Predictions of a model fitted to DFT for materials that may not exist (not calculations).

formula; symmetry; case; method; result
ZnPt; Cmcm, no. 63; Pt–Zn antisite pair, charge: 0; ML-r²SCAN; total energy change on exchanging the positions of two nearby atoms 1.43 eV
Ti₅Si₃/ZnO(000-1) interface; -; -; ML-r²SCAN; interfacial energy σ -2.13 J m⁻²
TiSi₂As₂SeS; Pnma, no. 62; -; ML-r2SCANh; formation energy -0.65 eV/atom
NaYNiH₆ (10-11) surface; F-43m, no. 216; -; ML-BEEF-vdW, on RPBE's structures; BEEF-vdW oxygen adsorption energy E_ads -0.09 eV